ML estimates for possibly hypothetical materials (not first-principles results).

With ML-r2SCAN, we obtain for HfCr6P4 [P-6m2] a reflectance (λ = 633 nm) of 52.7 %.

With ML-r2SCAN+rVV10, we obtain for Sr2Cu2Bi [P4/mbm] a reflectance (λ = 633 nm) of 51.7 %.

Calculations on intermetallic La2AgIn [Fm-3m, no. 225] with ML-r2SCAN yield a reflectance (λ = 633 nm) of 53.9 %.

With ML-r2SCAN, we obtain for intermetallic Sn4MnPtCu2 [R-3m, no. 166] a reflectance (λ = 633 nm) of 66.6 %.

With ML-r2SCAN, we obtain for intermetallic Y2PtPd3Ag4 [P-4m2, no. 115] a reflectance (λ = 633 nm) of 54.4 %.

Calculations on Zr4CuSiRhAu3 [P2/m] with ML-r2SCAN yield a reflectance (λ = 633 nm) of 52.9 %.

With ML-r2SCAN, we obtain for Gd4Mg3Ni3As4Pd5 [R3m, no. 160] a reflectance (λ = 633 nm) of 46.1 %.

Calculations on intermetallic Zr3Ga4 [Immm, no. 71] with ML-r2SCAN yield a reflectance (λ = 633 nm) of 48.4 %.

Calculations on Ni7InZr3Ca3Ba2 [R3m, no. 160] with ML-r2SCAN+rVV10 yield a reflectance (λ = 633 nm) of 50.2 %.

With ML-r2SCAN, we obtain for ZrTh2BN [Cmcm, no. 63] a reflectance (λ = 633 nm) of 54.7 %.

With ML-r2SCAN, we obtain for intermetallic Pd7Pt2In3 [Fmmm, no. 69] a reflectance (λ = 633 nm) of 63.6 %.

With ML-r2SCAN+rVV10, we obtain for intermetallic Ba3Ca2Ru4 [C2/m, no. 12] a reflectance (λ = 633 nm) of 46.3 %.